Approximate values from a learned model for real and hypothetical materials:

With ML-DFT-HSE06, we obtain for a substitutional N impurity at the S site (NS) in hafnium trisulfide (Cmcm, #63) (remark: further charges may be stable) a transition level above valence band (0/-1) of 1.03 eV.